Learned estimates of DFT results (not first-principles results).

Calculations on intermetallic Ta₅Nb₄Rh in No. 123 with ML-DFT-r2SCAN yield an absorption of a small sphere in water (700 to 1350 nm) of 3.44 μm²/μm³.
Calculations on Pt4Ni in I4/m with ML-DFT-r2SCAN yield an absorption of a small sphere in water (700 to 1350 nm) of 2.34 μm²/μm³.
Calculations on GaNbO₂ (gallium niobium oxide) in No. 187 with ML-DFT-r2SCAN yield an absorption of a small sphere in water (700 to 1350 nm) of 5.29 μm²/μm³.
Calculations on Hf4Au2CW in P-3m1 with ML-DFT-r2SCAN yield an absorption of a small sphere in water (700 to 1350 nm) of 5.98 μm²/μm³.
With ML-DFT-r2SCAN, we obtain for intermetallic TiNbPd in No. 69 an absorption of a small sphere in water (700 to 1350 nm) of 3.44 μm²/μm³.
With ML-DFT-r2SCAN, we obtain for Sc5O2Pt5 in C2/m an absorption of a small sphere in water (700 to 1350 nm) of 6.00 μm²/μm³.
Calculations on Sr₂NiZn₃Sb₄ (strontium nickel zinc antimonide) in No. 115 with ML-DFT-r2SCAN yield an absorption of a small sphere in water (700 to 1350 nm) of 8.04 μm²/μm³.
Calculations on Ge3Bi2Sb3P3Se5 in P4/n with ML-r2SCAN+rVV10 yield an absorption of a small sphere in water (700 to 1350 nm) of 2.48 μm²/μm³.